AsH$_4$Br (space group P4/nmm, tetragonal) by ML-r²SCAN+rVV10 => electron effective mass 0.45 mₑ
Si30H28N2O4S4 (space group P-1) by ML-r²SCAN+rVV10 => electron effective mass 1.92 mₑ
Cs$_7$Li$_{12}$AgH$_{20}$ (space group C222, orthorhombic) by ML-DFT-r2SCAN => electron effective mass 0.90 mₑ
Al$_2$Si$_2$O$_7$ (space group P-4, tetragonal) by ML-HSE06 with spin-orbit coupling where it matters, over all directions => electron effective mass 0.50 mₑ
TlNiAlF$_6$ (space group P312, trigonal) by ML-r²SCAN+U => electron effective mass 9.5 mₑ
C$_{14}$H$_8$Te$_2$ (space group P2$_1$/c, monoclinic) by ML-r²SCAN+rVV10 => electron effective mass 2.53 mₑ
Na$_2$Ni$_3$Cl$_8$ (space group R-3, rhombohedral) by ML-r²SCAN+U => electron effective mass 10.4 mₑ
SO$_3$ (space group R-3c, rhombohedral) by ML-DFT-r2SCAN => electron effective mass 0.51 mₑ
HfSi$_2$H$_6$S$_3$ (space group Amm2, orthorhombic) by ML-r²SCAN+rVV10 => electron effective mass 0.74 mₑ
Ba$_2$NdBiO$_6$ (space group P2$_1$/c, monoclinic) by ML-DFT-r2SCAN => electron effective mass 0.63 mₑ
K$_2$Y$_2$PuS$_6$ (space group C2/m, monoclinic) by ML-r²SCAN+rVV10 => electron effective mass 12.0 mₑ
ordered Cs$_{0.5}$K$_{1.5}$PdO$_2$ (space group P-1, triclinic) by ML-DFT-r2SCAN => electron effective mass 10.7 mₑ
Cs8Na2In2OS7 (space group P1) by ML-r²SCAN+rVV10 => electron effective mass 0.39 mₑ
Ge$_{10}$H$_{16}$Br$_2$N$_2$O$_2$S (space group P-1, triclinic) by ML-r²SCAN+rVV10 => electron effective mass 1.58 mₑ
CsTi$_2$SbO$_6$ (space group P-3, trigonal) by ML-DFT-r2SCAN => electron effective mass 4.1 mₑ
Sr$_2$SmSbO$_6$ (space group P2$_1$/c, monoclinic) by ML-DFT-r2SCAN => electron effective mass 0.54 mₑ
Cu3In2GaSe6 (space group C2) by ML-r²SCAN+rVV10 => electron effective mass 0.071 mₑ
Rb2CuF4 (space group Pmmm) by ML-DFT-r2SCAN => electron effective mass 7.9 mₑ
Bi2OS2 (space group P-1) by ML-r²SCAN+rVV10 => electron effective mass 0.43 mₑ
HfP$_2$S$_8$ (space group P-4n2, tetragonal) by ML-r²SCAN+rVV10 => electron effective mass 2.05 mₑ
Ca$_6$Pb$_2$NF (space group Fm-3m, cubic) by ML-DFT-r2SCAN => electron effective mass 0.117 mₑ
ordered Mg$_{0.5}$Cd$_{0.5}$Br$_2$ (space group I4$_1$/a, tetragonal) by ML-r²SCAN+rVV10 => electron effective mass 0.36 mₑ
wurtz-stannite Ag$_2$ZnSiS$_4$ by ML-DFT-r2SCAN => electron effective mass 0.236 mₑ
NaBiS$_2$ (space group P4$_1$2$_1$2, tetragonal), carriers: electrons by ML-HSE06 with spin-orbit coupling where it matters => electron effective mass 0.30 mₑ